A fitted model's guesses for known or invented materials.

Calculations on LiCo2TeO6 in P1, No. 1 with ML-r²SCAN+U shifted to the HSE06 gap yield a direct absorption at 589 nm of 0 per μm. With ML-r²SCAN+rVV10 shifted to the HSE06 gap, we obtain for Y6O6Te2ClF in R3m a direct absorption at 589 nm of 0 per μm. Calculations on Rb3NbO5 in Cmcm, No. 63 with ML-r²SCAN shifted to the HSE06 gap yield a direct absorption at 589 nm of 0 per μm. With ML-r²SCAN+rVV10 shifted to the HSE06 gap, we obtain for C10H18N2O6Sr2 in P2_1/c, No. 14 a direct absorption at 589 nm of 0 per μm.